Hg2SiS4 (space group #20)
functional: ML-HSEsol
predicted Eg: 2.20 eV

BiSnTe3 (space group R-3)
functional: ML-HSE06 with spin-orbit coupling
predicted Eg: 0.18 eV

CaTm2Co2CuGe5 (space group P4/mbm)
functional: ML-HSE
remark: 4f levels left out
predicted Eg: 0.00 eV

GdCu3(OH)6B3 (space group #164)
functional: ML-HSE
predicted Eg: 3.45 eV